amorphous Si57La30Co13 oxynitride with 45% N was studied in ML-r2SCAN+rVV10 (remark: a learned potential made the glass), where its formation energy equals -2.28 eV/atom.
Within ML-r2SCAN+rVV10, amorphous 47.7Al2O3-48.5SiO2-3.8P2O5 (mol%) (remark: a learned potential made the glass) is found to have a formation energy of -3.06 eV/atom.
Within ML-r2SCAN+rVV10, amorphous Ge16Sb8S76 (remark: a learned potential made the glass) is found to have a formation energy of -0.14 eV/atom.
Within ML-r2SCAN+rVV10, amorphous Al20S39Te41 (remark: a learned potential made the glass) is found to have a formation energy of -0.41 eV/atom.
amorphous Ga28As6Ge10Se56 was studied in ML-r2SCAN+rVV10 (remark: a learned potential made the glass), where its formation energy equals -0.44 eV/atom.
amorphous B42Si32N26 oxide was studied in ML-r2SCAN+rVV10 (remark: a learned potential made the glass), where its formation energy equals -2.40 eV/atom.
amorphous 33.1Al2O3-49.6SiO2-17.3La2O3 (mol%) was studied in ML-r2SCAN+rVV10 (remark: a learned potential made the glass), where its formation energy equals -3.29 eV/atom.
amorphous Si41Ca26Y20B13 oxide was studied in ML-r2SCAN+rVV10 (remark: a learned potential made the glass), where its formation energy equals -3.24 eV/atom.